ML estimates for possibly hypothetical materials (not calculations):

[ML-HSE06] Na3GaS3 (space group P213): electronic permittivity = 3.76